Approximate values from a learned model for known or invented materials.

ML-DFT (PBEsol) gives the (011) copper(II) bisulfate surface (space group P2$_{1}$/c, #14) an ionization energy of 8.14 eV. ML-r2SCAN meta-GGA predicts that the (0001) K$_{2}$Ga$_{2}$Sb$_{2}$O$_{7}$ surface (space group P$\bar{3}$m1, #164) has an ionization energy of 4.91 eV. ML-r2SCAN+D4 gives the (001) magnesium telluride surface (space group P4/nmm, #129) an ionization energy of 5.82 eV. ML-r2SCAN meta-GGA gives the (10$\bar{1}$0) K$_{6}$VSbO$_{8}$ surface (space group P$\bar{6}$2m, #189) an ionization energy of 3.40 eV. ML-r2SCAN meta-GGA predicts that the (11-1) surface of Ba3Ca2Ge2N6 (space group C2/c) has an ionization energy of 2.24 eV. ML-r2SCAN meta-GGA predicts that the (10$\bar{1}$4) KYS$_{2}$ surface (space group R$\bar{3}$m, #166) has an ionization energy of 5.02 eV. ML-r2SCAN+rVV10 gives the (100) TlGaP$_{2}$ surface (space group I$\bar{4}$2d, #122) an ionization energy of 5.22 eV. ML-r2SCAN meta-GGA predicts that the (0001) Rb$_{2}$SrPb$_{2}$UO$_{9}$ surface (space group P$\bar{3}$c1, #165) has an ionization energy of 4.69 eV. ML-r2SCAN meta-GGA gives the (100) facet of Ga$_{3}$O$_{4}$(OH) (space group C2, #5) an ionization energy of 7.08 eV. ML-r2SCAN+rVV10 gives the (0001) surface of MnReCl6 (space group P-31c) an ionization energy of 6.41 eV. ML-r2SCAN+U predicts that the (001) Ag$_{2}$MgMnO$_{4}$ surface (space group P2/c, #13) has an ionization energy of 4.73 eV. ML-r2SCAN meta-GGA predicts that the (010) MgAlVO$_{4}$ surface (space group Cmcm, #63) has an ionization energy of 5.34 eV. ML-r2SCAN meta-GGA predicts that the (11$\bar{2}$6) Ba$_{4}$Nb$_{2}$WO$_{12}$ surface (space group R$\bar{3}$, #148) has an ionization energy of 5.63 eV. ML-r2SCAN meta-GGA gives the (100) LiCu$_{3}$GdSbO$_{6}$ surface (space group C2, #5) an ionization energy of 4.65 eV. ML-r2SCAN meta-GGA predicts that the (130) surface of In2Se2S (space group Imm2) has an ionization energy of 6.33 eV. ML-r2SCAN+rVV10 gives the (100) NaSnVO$_{5}$ surface (space group P2$_{1}$/c, #14) an ionization energy of 7.18 eV.